Task: estimate the ML-r2SCAN result for Ru3Si on silica (remark: a learned potential made the glass).
Answer: unrelaxed Wad 0.65 J m⁻²

Q: What does ML-r2SCAN+rVV10 give for nickel(001) bonded to Ta-terminated aluminium diboride-type tantalum diboride (0001) (remark: this method failed a lab check)?
A: The interfacial cleavage energy is 5.77 J m⁻².

Q: What does ML-r2SCAN give for the a-SiO2/a-HfO2 interface with B–Yb oxide interlayer (cation ratio 50:50) (remark: a learned potential made the glass; this method failed a lab check; the HfO2 is largely crystalline)?
A: The threshold voltage shift is -0.196 V.

Q: What does ML-r2SCAN give for Y2NbZn6 (P-42m, tetragonal)?
A: The elastic shear modulus is 37.1 GPa.

Q: What does ML-r2SCAN give for the MgAg2 (112) surface (I4/mmm, tetragonal)?
A: The work function Φ is 3.95 eV.

Task: estimate the ML-PBEsol result for the Ba2Ir (10-14) surface (P-3m1, trigonal).
Answer: surface energy γ 0.31 J m⁻²

Q: What does ML-r2SCAN+rVV10 give for lanthanum copper oxysulfide (101) on an iron trigallide (001) substrate (remark: this method failed a lab check)?
A: The work of separation (WoS) is 1.40 J m⁻².

Q: What does ML-HSE06 + SOC give for the InxGa1−xAs (x = 0.9375)/In0.1875Al0.8125As0.125Sb0.875 heterojunction, (001) orientation, at the in-plane lattice constant of GaSb (remark: this method failed a lab check)?
A: The valence band offset (first layer relative to the second layer) is -0.23 eV.